Estimated by a model fitted to DFT

crystal; functional; remark; work of separation [J/m²]
hexagonal GaS(0001)/cubic CsBr(100) junction; ML-r²SCAN+rVV10; -; 0.15
C2/c Cu6Sn5(110) on P63/mmc Mg(0001); ML-r²SCAN+rVV10; -; 1.58
orthorhombic PdSi(111)/monoclinic LuNbO₄(010) junction; ML-r²SCAN+rVV10; this method failed a lab check: work of separation; 0.82
I4/mmm Ca4P2O(001) on R-3m KLaS2(10-14); ML-r²SCAN+rVV10; -; 1.16
orthorhombic perovskite SrNbO₃(010)/cubic CdS(100) junction; ML-r²SCAN+rVV10; this method failed a lab check: work of separation; 1.52
Fm-3m Ir2P(110) on I4/mmm Na2HgO2(001); ML-r²SCAN+rVV10; this method failed a lab check: work of separation; 0.48
cubic YPd₃(111)/body-centered cubic Na(100) junction; ML-r²SCAN+rVV10; -; 1.34
tetragonal TiAl(110)/cubic ZnS(110) junction; ML-r²SCAN+rVV10; this method failed a lab check: work of separation; 1.41
Pnma CoB(210) on Pm-3m NdCd(110); ML-r²SCAN+rVV10; -; 3.09
TaN(101̄1) [P6̄2m]/cementite-type Cr₃C(010) junction; ML-r²SCAN+rVV10; -; 4.68
P-6m2 ZrTe(10-10) on Fm-3m ZrN(100); ML-r²SCAN+rVV10; -; 1.09
cubic LaMg(100)/cubic InAs(110) junction; ML-r²SCAN+rVV10; this method failed a lab check: work of separation; 1.98
tetragonal MoSi₂(110)/hexagonal Tm(0001) junction; ML-r²SCAN+rVV10; -; 3.66
cubic Ca(111)/inverse perovskite Ti₃AlN(100) junction; ML-r²SCAN+rVV10; -; 1.52
cubic Laves phase LuIr₂(111)/monoclinic Nb₂Se(100) junction; ML-r²SCAN+rVV10; -; 3.1
TaN(101̄0) [P6̄m2]/α-Ga(111) junction; ML-r²SCAN+rVV10; -; 1.49